Task: estimate the ML-r²SCAN result for Zr₂SbAsO₉ (P4mm).
Answer: hole mass 2.2 m_e